Estimates from a network trained on simulations for real and hypothetical materials (not first-principles results).

Mg2ScTaO6 (space group Cm); ML-r2SCAN+U; rigidity modulus 71 GPa
YRh2IrC (space group P4/mmm); ML-r²SCAN; rigidity modulus 94 GPa
Mg3Zr2Ga10Cu5 (space group R-3); ML-r²SCAN; rigidity modulus 49 GPa
ZrBe12 (space group I4/mmm); ML-r²SCAN; rigidity modulus 145 GPa
Nb15IrC8 (space group Cm); ML-GGA-PBEsol; rigidity modulus 113 GPa
ThFeC (space group P42/mmc); ML-r²SCAN; rigidity modulus 56 GPa
Sr2Ag3Zn4Sb (space group P-4m2); ML-r²SCAN; rigidity modulus 16.4 GPa
Ga2SnSiS2 (space group R3); ML-r2SCAN+rVV10; rigidity modulus 26.5 GPa
stannite-type CuZn2GaS4; ML-r2SCAN+rVV10; rigidity modulus 37.3 GPa
ErHf2Sn (space group Cmcm); ML-r²SCAN; rigidity modulus 51 GPa
Ni15Sn3Ge6B5 (space group R3); ML-r²SCAN; rigidity modulus 66 GPa
Nb2V3Co2Mo3C5 (space group P-4m2); ML-r²SCAN; rigidity modulus 151 GPa